- In$_{4}$Se$_{3}$(010) [Pnnm] with a NbRuSb(110) [F$\bar{4}$3m] overlayer: ML-r2SCAN+rVV10 with HSE06 band edges valence band offset E$_{v}$(film) − E$_{v}$(substrate) 0.10 eV
- P63/mmc MoTe2(0001) on P2/c Lu2WO6(001): ML-r2SCAN+rVV10 with HSE06 band edges valence band offset E$_{v}$(film) − E$_{v}$(substrate) 2.52 eV
- InS(010) [Pnnm] with an InNbO$_{4}$(010) [P2/c] overlayer: ML-r2SCAN+rVV10 with HSE06 band edges valence band offset E$_{v}$(film) − E$_{v}$(substrate) -2.54 eV
- KCl(100) [Fm$\bar{3}$m] with a ZnF$_{2}$(100) [P4$_{2}$/mnm] overlayer: ML-r2SCAN+rVV10 with HSE06 band edges valence band offset E$_{v}$(film) − E$_{v}$(substrate) -1.56 eV
- SrTiO$_{3}$(100) [Pm$\bar{3}$m] with a BN(0001) [P6$_{3}$/mmc] overlayer: ML-r2SCAN+rVV10 with HSE06 band edges valence band offset E$_{v}$(film) − E$_{v}$(substrate) 0.26 eV
- Al$_{2}$O$_{3}$(01$\bar{1}$2) [R$\bar{3}$c] with a ScCl$_{3}$(0001) [R$\bar{3}$] overlayer: ML-r2SCAN+rVV10 with HSE06 band edges valence band offset E$_{v}$(film) − E$_{v}$(substrate) -0.90 eV
- GaAs(110) [F$\bar{4}$3m] with an Y$_{2}$SiO$_{5}$(10$\bar{1}$) [C2/c] overlayer: ML-r2SCAN+rVV10 with HSE06 band edges valence band offset E$_{v}$(film) − E$_{v}$(substrate) -3.60 eV
- AlInAs$_{2}$(100) [P$\bar{4}$m2] [zincblende (110)] with a BeO(11$\bar{2}$0) [P6$_{3}$mc] overlayer: ML-r2SCAN+rVV10 with HSE06 band edges valence band offset E$_{v}$(film) − E$_{v}$(substrate) -4.25 eV
- Ibam Ba2ZnAs2(110) on P63/mmc WS2(0001): ML-r2SCAN+rVV10 with HSE06 band edges valence band offset E$_{v}$(film) − E$_{v}$(substrate) 1.14 eV
- CdSe(111)A [F$\bar{4}$3m] with a ZnAl$_{2}$O$_{4}$(100) [Fd$\bar{3}$m] overlayer, fit 2: ML-r2SCAN+rVV10 with HSE06 band edges valence band offset E$_{v}$(film) − E$_{v}$(substrate) -2.38 eV
- BAs(110) [F$\bar{4}$3m] with a GdTaO$_{4}$(001) [P2/c] overlayer: ML-r2SCAN+rVV10 with HSE06 band edges (remark: 4f levels left out) valence band offset E$_{v}$(film) − E$_{v}$(substrate) -4.16 eV
- Sr$_{2}$NBr(0001) [R$\bar{3}$m] with a ScPO$_{4}$(100) [I4$_{1}$/amd] overlayer: ML-r2SCAN+rVV10 with HSE06 band edges valence band offset E$_{v}$(film) − E$_{v}$(substrate) -3.33 eV
- Sr$_{3}$Ti$_{2}$O$_{7}$(001) [I4/mmm] with an Ag$_{2}$O(110) [Pn$\bar{3}$m] overlayer: ML-r2SCAN+rVV10 with HSE06 band edges valence band offset E$_{v}$(film) − E$_{v}$(substrate) 0.76 eV
- Bi$_{2}$O$_{2}$Se(112) [I4/mmm] with an AlGaN$_{2}$(010) [Pmc2$_{1}$] [wurtzite (10-10)] overlayer: ML-r2SCAN+rVV10 with HSE06 band edges valence band offset E$_{v}$(film) − E$_{v}$(substrate) -0.92 eV
- B(10$\bar{1}$1) [R$\bar{3}$m] with an InF$_{3}$(0001) [R$\bar{3}$c] overlayer: ML-r2SCAN+rVV10 with HSE06 band edges valence band offset E$_{v}$(film) − E$_{v}$(substrate) -5.70 eV
- BaO(100) [Fm$\bar{3}$m] with a PtGeSe(010) [Pca2$_{1}$] overlayer: ML-r2SCAN+rVV10 with HSE06 band edges valence band offset E$_{v}$(film) − E$_{v}$(substrate) -0.14 eV
- Ag$_{2}$BaS$_{2}$(0001) [P$\bar{3}$m1] with a BiF$_{3}$(010) [Pnma] overlayer: ML-r2SCAN+rVV10 with HSE06 band edges valence band offset E$_{v}$(film) − E$_{v}$(substrate) -3.56 eV
- SrTiO$_{3}$(100) [Pm$\bar{3}$m] with a ZnO(11$\bar{2}$0) [P6$_{3}$mc] overlayer: ML-r2SCAN+rVV10 with HSE06 band edges valence band offset E$_{v}$(film) − E$_{v}$(substrate) 0.07 eV
- Ca$_{3}$VN$_{3}$(100) [Cmcm] with a Sr$_{2}$Nb$_{2}$O$_{7}$(010) [Cmc2$_{1}$] overlayer: ML-r2SCAN+rVV10 with HSE06 band edges valence band offset E$_{v}$(film) − E$_{v}$(substrate) -3.57 eV
- SrMg$_{2}$As$_{2}$(0001) [P$\bar{3}$m1] with a NaBiO$_{3}$(0001) [R$\bar{3}$] overlayer: ML-r2SCAN+rVV10 with HSE06 band edges valence band offset E$_{v}$(film) − E$_{v}$(substrate) -3.15 eV
- SnO$_{2}$(110) [P4$_{2}$/mnm] with a KHgF$_{3}$(100) [Pm$\bar{3}$m] overlayer: ML-r2SCAN+rVV10 with HSE06 band edges valence band offset E$_{v}$(film) − E$_{v}$(substrate) 0.71 eV
- Ta$_{3}$N$_{5}$(110) [Cmcm] with a Gd$_{2}$Sn$_{2}$O$_{7}$(110) [Fd$\bar{3}$m] overlayer: ML-r2SCAN+rVV10 with HSE06 band edges (remark: 4f levels left out) valence band offset E$_{v}$(film) − E$_{v}$(substrate) -1.84 eV
- Pca21 Bi2MoO6(120) on R3c BiFeO3(11-20): ML-r2SCAN+rVV10 with HSE06 band edges valence band offset E$_{v}$(film) − E$_{v}$(substrate) -0.50 eV
- AlInP$_{2}$(100) [P$\bar{4}$m2] [zincblende (110)] with a LaAlO$_{3}$(110) [Pm$\bar{3}$m] overlayer: ML-r2SCAN+rVV10 with HSE06 band edges valence band offset E$_{v}$(film) − E$_{v}$(substrate) -3.18 eV